Estimated by a model fitted to DFT

Formula	System	Theory	Binding energy associated with Lu_Hf(-1) + K_i(+1) → Lu_Hf–K_i(0) [eV]
monoclinic HfO2	single K interstitial and the Lu-on-Hf substitution side by side	surrogate HSE06	0.35